Machine-learning estimates, not calculations

ML-HSE06 predicts that the Mn-N pair (Mn_Zn–N_S) in zincblende ZnS (F-43m, #216) has an Eb (positive = bound) for neutral defects of 1.46 eV.
ML-estimated r²SCAN gives interstitial W (W_i) diffusion in zincblende GaP (F-43m, #216) (1+ charge state) a migration barrier of 1.28 eV.
estimated HSE06 gives the B-Cr pair (B_C–Cr_i) in 4H-SiC (remark: shallow levels aren't counted) a (+/0) thermodynamic transition level above the valence band edge of 1.86 eV.
ML-HSE06 predicts that B on Zn's site next to Sb on Zn's site in InGaZnO4 (P2/m) (an ordered alloy) (remark: shallow levels aren't counted) has a (4+/2+) thermodynamic transition level above the valence band edge of 1.77 eV.